Rough figures, taken from calculations and perturbed at random.

Method: approximate HSE06 + spin-orbit coupling; property: conduction-band edge of InAs₀.₈₁₂₅P₀.₁₈₇₅ above that of InP; structure: the InP–InAs₁₋ₓPₓ (x = 0.1875) heterointerface, pseudomorphic on InAs₀.₈₁₂₅P₀.₁₈₇₅(001); value: about -0.16 eV.
Note on the InₓAl₁₋ₓP (x = 0.1875)–GaAs₁₋ₓSbₓ (x = 0.375) heterointerface, pseudomorphic on GaAs(001): conduction-band edge of GaAs₀.₆₂₅Sb₀.₃₇₅ above that of In₀.₁₈₇₅Al₀.₈₁₂₅P with approximate HSE06 + spin-orbit coupling is 0.12 eV.
For the GaAs₁₋ₓPₓ (x = 0.4375)–In₀.₀₆₂₅Al₀.₈₁₂₅Ga₀.₁₂₅P heterointerface, pseudomorphic on GaP(001), the conduction-band edge of In₀.₀₆₂₅Al₀.₈₁₂₅Ga₀.₁₂₅P above that of GaAs₀.₅₆₂₅P₀.₄₃₇₅ at the approximate HSE06 + spin-orbit coupling level of theory is -0.46 eV.
In this work, the conduction-band edge of Al₀.₁₂₅Ga₀.₈₇₅As above that of GaAs₀.₉₃₇₅Sb₀.₀₆₂₅ for the GaAs₁₋ₓSbₓ (x = 0.0625)–AlₓGa₁₋ₓAs (x = 0.125) heterointerface, pseudomorphic on GaAs(110) at the approximate HSE06 + spin-orbit coupling level is 0.1 eV.
Result for the InₓGa₁₋ₓAs (x = 0.3125)–ZnSe₁₋ₓTeₓ (x = 0.25) heterointerface, pseudomorphic on InP(110) (remark: this method failed a lab check: barrier for electrons), approximate HSE06 + spin-orbit coupling level, conduction-band edge of ZnSe₀.₇₅Te₀.₂₅ above that of In₀.₃₁₂₅Ga₀.₆₈₇₅As: about 0.6 eV.
The conduction-band edge of LaScO₃ above that of PbZr₀.₅Hf₀.₅O₃ that approximate dielectric-dependent hybrid + spin-orbit coupling assigns to the PbZrₓHf₁₋ₓO₃ (x = 0.5)–LaScO₃ heterointerface, pseudomorphic on LaScO₃(001) (remark: this method failed a lab check: barrier for electrons) is 1.90 eV.
For a system consisting of the β-(InₓGa₁₋ₓ)₂O₃ (x = 0.125)–β-Al₀.₇₅In₀.₅Ga₀.₇₅O₃ heterointerface, pseudomorphic on β-Al₀.₇₅In₀.₅Ga₀.₇₅O₃(001), the approximate dielectric-dependent hybrid + spin-orbit coupling conduction-band edge of β-Al₀.₇₅In₀.₅Ga₀.₇₅O₃ above that of β-In₀.₂₅Ga₁.₇₅O₃ is 0.2 eV.
If you need the conduction-band edge of AlAs above that of AlP₀.₆₈₇₅Sb₀.₃₁₂₅ for the AlP₁₋ₓSbₓ (x = 0.3125)–AlAs heterointerface, pseudomorphic on AlAs(001), approximate HSE06 + spin-orbit coupling gives about 0.12 eV.
Method: approximate HSE06 + spin-orbit coupling; property: conduction-band edge of Ge above that of Si₀.₉₀₆₂₅Sn₀.₀₉₃₇₅; structure: the Si₁₋ₓSnₓ (x = 0.09375)–Ge heterointerface, pseudomorphic on Si₀.₃₁₂₅Ge₀.₆₈₇₅(001); value: about 0.2 eV.
Approximate HSE06 + spin-orbit coupling | InP/In0.25Al0.6875Ga0.0625As on InP(001) | conduction-band edge of In₀.₂₅Al₀.₆₈₇₅Ga₀.₀₆₂₅As above that of InP | 0.7 eV
The short answer is that the approximate HSE06 + spin-orbit coupling conduction-band edge of InP above that of MgSe for the MgSe–InP heterointerface, pseudomorphic on InP(110) (remark: this method failed a lab check: barrier for electrons) is about -0.47 eV.
Approximate HSE06 + spin-orbit coupling predicts the conduction-band edge of GaP above that of GaAs₀.₄₃₇₅P₀.₅₆₂₅ for the GaAs₁₋ₓPₓ (x = 0.5625)–GaP heterointerface, pseudomorphic on GaAs₀.₄₃₇₅P₀.₅₆₂₅(001) to be -0.26 eV.
When the AlAs₁₋ₓSbₓ (x = 0.625)–InAs₁₋ₓPₓ (x = 0.5) heterointerface, pseudomorphic on GaSb(001) is treated with approximate HSE06 + spin-orbit coupling, the conduction-band edge of InAs₀.₅P₀.₅ above that of AlAs₀.₃₇₅Sb₀.₆₂₅ is about -1.12 eV.
